Surrogate-model predictions

With ML-predicted r²SCAN+rVV10, we obtain for the wurtzite-structured AlN(10−10)/CoAl(110) interface (remark: this method failed its lab check) an interfacial cleavage energy of 2.3 J m-2. Calculations on Fm-3m Co2MnSi(110) on Pnma CaSnO3(010) with ML-predicted r²SCAN+rVV10 (remark: this method failed a lab check: work of separation) yield a work of separation (WoS) of 2 J m-2. With ML-predicted r²SCAN+rVV10, we obtain for cubic Nb3Pt(111) deposited on rhombohedral MoB2(01-12) a work of separation (WoS) of 4.6 J m-2. With ML-predicted r²SCAN+rVV10, we obtain for trigonal ZrS2(0001) deposited on orthorhombic RbO(011) a work of separation (WoS) of 0.4 J m-2. With ML-predicted r²SCAN+rVV10, we obtain for rhombohedral Ni3S2(10-11) deposited on tetragonal SnO(001) (remark: this method failed a lab check: work of separation) a work of separation (WoS) of 0.6 J m-2. Calculations on P-Ti3AlC(100) deposited on monoclinic Ga2O3(100) with ML-predicted r²SCAN+rVV10 (remark: this method failed a lab check: work of separation) yield a work of separation (WoS) of 2.6 J m-2. With ML-predicted r²SCAN+rVV10, we obtain for Cu3Au-type HfIr3(100) deposited on orthorhombic NiGe(011) a work of separation (WoS) of 4.1 J m-2. Calculations on tetragonal Zr3Te(101) deposited on hexagonal Hf(0001) with ML-predicted r²SCAN+rVV10 yield a work of separation (WoS) of 3.1 J m-2. With ML-predicted r²SCAN+rVV10, we obtain for CuAu-I-type MnPt(001) deposited on monoclinic CuAl(001) a work of separation (WoS) of 3.7 J m-2. With ML-predicted r²SCAN+rVV10, we obtain for I4/mcm Mo5Si3(100) on C2/m CoGe(100) a work of separation (WoS) of 3.7 J m-2. Calculations on Fm-3m Pd(111) on P63/m Si3N4(0001) with ML-predicted r²SCAN+rVV10 (remark: this method failed a lab check: work of separation) yield a work of separation (WoS) of 3 J m-2. With ML-predicted r²SCAN+rVV10, we obtain for Cmcm AgCuS(010) on F-43m CdTe(110) a work of separation (WoS) of 0.6 J m-2.